SrSi₈As₃ (C2/m) by ML-r2SCAN -> plasma energy 1.97 eV
Ca₂SrNb₂As₄ (Pmn2₁) by ML-r2SCAN -> predicted band gap 0.00 eV
Sn₁₂Te₇SeS₄ (C2) by ML-DD-r²SCANH with spin-orbit coupling -> predicted band gap 0.39 eV
TaMoN(001) (P4/nmm)/CuAlO₂(10-10) (P6₃/mmc) stack by ML-r²SCAN+rVV10 with HSE06 band edges (remark: this method failed a lab check) -> electron Schottky barrier 0.96 eV